Estimates, from a fitted model

Recall: the ML-estimated relative permittivity of GePb3O7 is 21.

Specification: ML-estimated ε_0 of Bi0.15Y0.85NbO4 (I4_1/amd, #141), 38.0

Yes — the room-temperature ML-estimated static relative permittivity of Ir0.3Cr0.7O2 is 18.5.